amorphous SiO2/HfO2 stack with a layer of promethium oxide by ML-r2SCAN (remark: a learned potential made the glass; this method failed a lab check; the HfO2 is largely crystalline) → threshold shift -0.546 V
(Ba,Lu)O_x-inserted amorphous SiO2/HfO2 (inserted cations: 50% Ba, 50% Lu) by ML-r2SCAN (remark: a learned potential made the glass; this method failed a lab check; the HfO2 is largely crystalline) → threshold shift -0.869 V
(La,Sr)O_x-inserted amorphous SiO2/HfO2 (inserted cations: 50% La, 50% Sr) by ML-r2SCAN (remark: a learned potential made the glass; this method failed a lab check; the HfO2 is largely crystalline) → threshold shift -0.957 V
(Li,Tm)O_x-inserted amorphous SiO2/HfO2 (inserted cations: 50% Li, 50% Tm) by ML-r2SCAN (remark: a learned potential made the glass; this method failed a lab check; the HfO2 is largely crystalline) → threshold shift -0.640 V
amorphous SiO2/HfO2 with an oxide layer of 75% In and 25% Tl by ML-r2SCAN (remark: a learned potential made the glass; this method failed a lab check; the HfO2 is largely crystalline) → threshold shift -0.507 V
amorphous SiO2/HfO2 with an oxide layer of 50% Ce and 50% Sn by ML-r2SCAN (remark: a learned potential made the glass; this method failed a lab check; the HfO2 is largely crystalline) → threshold shift -0.310 V
(Ag,Te)O_x-inserted amorphous SiO2/HfO2 (inserted cations: 75% Ag, 25% Te) by ML-r2SCAN (remark: a learned potential made the glass; this method failed a lab check; the HfO2 is largely crystalline) → threshold shift -0.911 V
(C,Nb)O_x-inserted amorphous SiO2/HfO2 (inserted cations: 75% C, 25% Nb) by ML-r2SCAN (remark: a learned potential made the glass; this method failed a lab check; the HfO2 is largely crystalline) → threshold shift -0.431 V
(Mo,Ga)O_x-inserted amorphous SiO2/HfO2 (inserted cations: 75% Mo, 25% Ga) by ML-r2SCAN (remark: a learned potential made the glass; this method failed a lab check; the HfO2 is largely crystalline) → threshold shift -0.110 V
(Ga,Ra)O_x-inserted amorphous SiO2/HfO2 (inserted cations: 50% Ga, 50% Ra) by ML-r2SCAN (remark: a learned potential made the glass; this method failed a lab check; the HfO2 is largely crystalline) → threshold shift -0.662 V
(V,Te)O_x-inserted amorphous SiO2/HfO2 (inserted cations: 50% V, 50% Te) by ML-r2SCAN (remark: a learned potential made the glass; this method failed a lab check; the HfO2 is largely crystalline) → threshold shift -0.642 V
(Yb,Ta)O_x-inserted amorphous SiO2/HfO2 (inserted cations: 75% Yb, 25% Ta) by ML-r2SCAN (remark: a learned potential made the glass; this method failed a lab check; the HfO2 is largely crystalline) → threshold shift -0.171 V
amorphous SiO2/HfO2 with an oxide layer of 50% Ca and 50% In by ML-r2SCAN (remark: a learned potential made the glass; this method failed a lab check; the HfO2 is largely crystalline) → threshold shift -0.582 V
(Sm,Nb)O_x-inserted amorphous SiO2/HfO2 (inserted cations: 75% Sm, 25% Nb) by ML-r2SCAN (remark: a learned potential made the glass; this method failed a lab check; the HfO2 is largely crystalline) → threshold shift -0.357 V
(Ta,Sc)O_x-inserted amorphous SiO2/HfO2 (inserted cations: 75% Ta, 25% Sc) by ML-r2SCAN (remark: a learned potential made the glass; this method failed a lab check; the HfO2 is largely crystalline) → threshold shift -0.119 V
(Sn,Pr)O_x-inserted amorphous SiO2/HfO2 (inserted cations: 75% Sn, 25% Pr) by ML-r2SCAN (remark: a learned potential made the glass; this method failed a lab check; the HfO2 is largely crystalline) → threshold shift -0.182 V
(Nb,P)O_x-inserted amorphous SiO2/HfO2 (inserted cations: 50% Nb, 50% P) by ML-r2SCAN (remark: a learned potential made the glass; this method failed a lab check; the HfO2 is largely crystalline) → threshold shift -0.383 V
(Mo,Ta)O_x-inserted amorphous SiO2/HfO2 (inserted cations: 50% Mo, 50% Ta) by ML-r2SCAN (remark: a learned potential made the glass; this method failed a lab check; the HfO2 is largely crystalline) → threshold shift -0.286 V
(V,U)O_x-inserted amorphous SiO2/HfO2 (inserted cations: 75% V, 25% U) by ML-r2SCAN (remark: a learned potential made the glass; this method failed a lab check; the HfO2 is largely crystalline) → threshold shift -0.241 V
(Be,Mg)O_x-inserted amorphous SiO2/HfO2 (inserted cations: 50% Be, 50% Mg) by ML-r2SCAN (remark: a learned potential made the glass; this method failed a lab check; the HfO2 is largely crystalline) → threshold shift -0.148 V
(Al,C)O_x-inserted amorphous SiO2/HfO2 (inserted cations: 75% Al, 25% C) by ML-r2SCAN (remark: a learned potential made the glass; this method failed a lab check; the HfO2 is largely crystalline) → threshold shift 0.085 V
(Pa,Ge)O_x-inserted amorphous SiO2/HfO2 (inserted cations: 75% Pa, 25% Ge) by ML-r2SCAN (remark: a learned potential made the glass; this method failed a lab check; the HfO2 is largely crystalline) → threshold shift -0.207 V
amorphous SiO2/HfO2 with a dipole layer of Sc oxide (3.6×10¹⁴ cations/cm²) by ML-r2SCAN (remark: a learned potential made the glass; this method failed a lab check; the HfO2 is largely crystalline) → threshold shift -0.118 V
(Tl,Ta)O_x-inserted amorphous SiO2/HfO2 (inserted cations: 75% Tl, 25% Ta) by ML-r2SCAN (remark: a learned potential made the glass; this method failed a lab check; the HfO2 is largely crystalline) → threshold shift -0.969 V
amorphous SiO2/HfO2 with an oxide layer of 75% Ti and 25% Ba by ML-r2SCAN (remark: a learned potential made the glass; this method failed a lab check; the HfO2 is largely crystalline) → threshold shift -0.495 V
(W,Zr)O_x-inserted amorphous SiO2/HfO2 (inserted cations: 50% W, 50% Zr) by ML-r2SCAN (remark: a learned potential made the glass; this method failed a lab check; the HfO2 is largely crystalline) → threshold shift -0.150 V
(Ba,Sc)O_x-inserted amorphous SiO2/HfO2 (inserted cations: 75% Ba, 25% Sc) by ML-r2SCAN (remark: a learned potential made the glass; this method failed a lab check; the HfO2 is largely crystalline) → threshold shift -1.135 V
(Lu,Rb)O_x-inserted amorphous SiO2/HfO2 (inserted cations: 50% Lu, 50% Rb) by ML-r2SCAN (remark: a learned potential made the glass; this method failed a lab check; the HfO2 is largely crystalline) → threshold shift -1.133 V
(Pm,Ta)O_x-inserted amorphous SiO2/HfO2 (inserted cations: 75% Pm, 25% Ta) by ML-r2SCAN (remark: a learned potential made the glass; this method failed a lab check; the HfO2 is largely crystalline) → threshold shift -0.401 V
(Ti,La)O_x-inserted amorphous SiO2/HfO2 (inserted cations: 75% Ti, 25% La) by ML-r2SCAN (remark: a learned potential made the glass; this method failed a lab check; the HfO2 is largely crystalline) → threshold shift -0.219 V
(Ga,Tl)O_x-inserted amorphous SiO2/HfO2 at a cation dose of 10.9×10¹⁴ cm⁻² (50% Ga, 50% Tl) by ML-r2SCAN (remark: a learned potential made the glass; this method failed a lab check; the HfO2 is largely crystalline) → threshold shift -0.747 V